Formula & Functional & Remark & Predicted Tauc band gap [eV] \\
\hline
amorphous In43Nb25Sn25Al7 oxide & ML-r2SCAN with HSE06's shift & a learned potential made the glass; this method failed a lab check & 3.47 \\
amorphous 70.5ZnO–18.9WO₃–5.3In₂O₃–5.3SnO₂ (mol%) & ML-r2SCAN with HSE06's shift & a learned potential made the glass; this method failed a lab check & 3.34 \\
amorphous 83Al₂O₃–11.3SiO₂–5.7La₂O₃ (mol%) & ML-r2SCAN with HSE06's shift & a learned potential made the glass; this method failed a lab check & 6.31 \\
amorphous La₀.₅₉Si₀.₂₄Ga₀.₁₇O₀.₉₅N₀.₄₄₇ & ML-r2SCAN with HSE06's shift & a learned potential made the glass; this method failed a lab check & 3.62 \\